{"compound": "Y2O3(110)/Pt(111) interface", "method": "ML-r2SCAN+rVV10 with HSE06 band edges", "electron barrier [eV]": 3.10}
{"compound": "Ca-terminated CaSnO3(010)/Zn(0001) interface", "method": "ML-r2SCAN+rVV10 with HSE06 band edges", "electron barrier [eV]": 0.59}
{"compound": "Re(0001) on AlPO4(10−12) (berlinite structure)", "method": "ML-r2SCAN+rVV10 with HSE06 band edges", "electron barrier [eV]": 2.86}
{"compound": "corundum-type Al2O3(01−12)/Sr(001) interface", "method": "ML-r2SCAN+rVV10 with HSE06 band edges", "electron barrier [eV]": 2.77}
{"compound": "Zr-terminated CaZrO3(010)/Ta(110) interface", "method": "ML-r2SCAN+rVV10 with HSE06 band edges", "electron barrier [eV]": 1.68}
{"compound": "CuAu(101) on Sr-ended SrZrO3(101) (orthorhombic perovskite structure)", "method": "ML-r2SCAN+rVV10 with HSE06 band edges", "electron barrier [eV]": 2.33}
{"compound": "layered boron nitride-type BN(0001)/Cu3Au(111) interface", "method": "ML-r2SCAN+rVV10 with HSE06 band edges", "electron barrier [eV]": 3.53}
{"compound": "KCl(110)/Zn(0001) interface", "method": "ML-r2SCAN+rVV10 with HSE06 band edges", "electron barrier [eV]": 2.80}
{"compound": "Co(0001) on Sr-ended SrSnO3(010) (orthorhombic perovskite structure)", "method": "ML-r2SCAN+rVV10 with HSE06 band edges", "electron barrier [eV]": 0.27}
{"compound": "MgSiN2(010)/Pd(111) interface", "method": "ML-r2SCAN+rVV10 with HSE06 band edges", "electron barrier [eV]": 3.35}
{"compound": "Sn(100) on KCl(001) (rock salt structure)", "method": "ML-r2SCAN+rVV10 with HSE06 band edges", "electron barrier [eV]": 3.16}
{"compound": "Hf(0001) on ZrSiO4(101) (zircon structure)", "method": "ML-r2SCAN+rVV10 with HSE06 band edges", "electron barrier [eV]": 1.84}